Estimates, from a fitted model

# ML-estimated linear expansion coefficient [10⁻⁶ K⁻¹]; ML-estimated Debye temperature [K]; ML-estimated bulk modulus [gigapascals]
KPt<sub>3</sub>S<sub>6</sub>IO<sub>28</sub> 19.5, 281, 30.3
Sr<sub>2</sub>CdN<sub>2</sub> 13.8, 311, 67
Sr<sub>9</sub>P<sub>6</sub>N<sub>16</sub> 9.6, 444, 107
CeTaAl 9.3, 222, 88
Ti<sub>3</sub>SnO<sub>8</sub> 6.9, 692, 206
Ti4AlSiC2 8.9, 745, 157
Be<sub>13</sub>W 9.0, 882, 151
MnCoSbIr 9.9, 269, 172
ErScO<sub>3</sub> 8.7, 512, 177
Gd<sub>5</sub>Lu<sub>3</sub>O<sub>12</sub> 8.5, 374, 140
Pt<sub>0.6</sub>Sc<sub>0.4</sub> 11.6, 267, 172
Y2.7Ba0.3GaO6 9.8, 468, 144
Tl<sub>2</sub>Cu<sub>2</sub>O<sub>3</sub> (I2<sub>1</sub>3) 13.2, 189, 46.6
CdTe<sub>6</sub>O<sub>13</sub> 16.5, 248, 44.0
Sc<sub>2</sub>ZrIr<sub>5</sub>B<sub>2</sub> 7.8, 367, 257
HfPN3 5.3, 549, 210
Li4Sm2Cd6Si6O23 8.3, 433, 107
Sc<sub>0.94</sub>Ba<sub>0.06</sub> 11.1, 312, 49.9
Ir<sub>0.2</sub>Re<sub>0.8</sub> 5.6, 415, 369
KPCl<sub>6</sub> 35.8, 173, 11.0
Ga<sub>2</sub>Ge<sub>2</sub>Pd<sub>2</sub>S<sub>9</sub> 8.9, 265, 33.4
Hg<sub>3</sub>Bi<sub>2</sub>O<sub>6</sub> (R-3c) 15.4, 166, 45.1
GdZnPd 14.8, 211, 85
YbHO<sub>2</sub> (Pmn2<sub>1</sub>) 10.4, 404, 112